Machine-learning estimates, not calculations

With ML-predicted r²SCAN+rVV10, we obtain for Ac (111) on Ca (111) a work of separation of 1.3 J/m².

With ML-predicted r²SCAN+rVV10, we obtain for P6/mmm YGa2(10-11) on Pm-3m VTc(110) a work of separation of 3.36 J/m².

With ML-predicted r²SCAN+rVV10, we obtain for Nb3Au (110) on Nb3Sn (110) a work of separation of 5.22 J/m².

With ML-predicted r²SCAN+rVV10, we obtain for Nb3Ge (111) on NbSe2 (0001) a work of separation of 2.48 J/m².

Calculations on BaNbO3 (100) on Ni3B (001) with ML-predicted r²SCAN+rVV10 yield a work of separation of 2.57 J/m².

Calculations on ZrH2 (101) on HfSi2 (010) with ML-predicted r²SCAN+rVV10 yield a work of separation of 2.64 J/m².

Calculations on CuAl (001) on NbO (100) with ML-predicted r²SCAN+rVV10 yield a work of separation of 2.91 J/m².

With ML-predicted r²SCAN+rVV10, we obtain for Pm-3m Sr3BiN(100) on R-3 MgTiO3(01-12) a work of separation of 1.89 J/m².